ML estimates for materials that may not exist.

ML-r²SCAN+U and HSE06 run on CoGaAl2O6 [No. 51] finished: summed IR intensity ΣI_IR = 7158 km/mol